Output of a DFT surrogate for real and hypothetical materials (not calculations):

CoSn2 on BP (110) by ML-r2SCAN with HSE06 band edges (remark: this method failed a lab check) => n-type Schottky barrier 1.34 eV
FrInTe2 (I4/mcm) by ML-r2SCAN+rVV10 => enthalpy of formation -0.88 eV atom⁻¹
In0.25Ga0.75Sb/Ge0.90625Sn0.09375 on InP(001) by ML-HSE06 + SOC (remark: this method failed a lab check) => conduction band lineup (Ge0.90625Sn0.09375 measured from In0.25Ga0.75Sb) -0.58 eV
amorphous Ga83Ti17 oxynitride with 22% N by an ML model of a learned potential => density ρ 4.43 g/cm3